Surrogate-model predictions

| compound | symmetry | case | functional | remark | result |
|---|---|---|---|---|---|
| CsDyHgTe3(011) surface | Cmcm | - | ML-r2SCAN+rVV10 | 4f levels left out | predicted band gap energy at the crystal face 1.2 eV |
| RbAlTiO4 | Pna21 | at T = 300 K | ML-r²SCAN | - | phonon frequency below which 90% of the heat is carried 518 1/cm |
| ZnCr3F9 | Cc | - | ML-HSE | - | predicted min. direct gap (incl. SOC) 2.8 eV |
| Cu2SbSe2 | R-3m | - | ML-r²SCAN | - | elastic constant C11 97 GPa |